crystal, symmetry, method, predicted energy gap [eV]
BaCu4O4, No. 125, ML-r2SCAN+U, 0.24
BaAu4Sb2, No. 136, ML-r²SCAN, 0.00
Mg3SnO, No. 221, ML-PBEsol, 0.00
EuV4As2P6Se4, No. 166, ML-r²SCAN, 0.00